Formula; Space group; Theory; Adsorption energy of O by RPBE [eV]
Bi₂NiSn₂(100) surface; I4₁/amd, no. 141; ML-RPBE; 0.80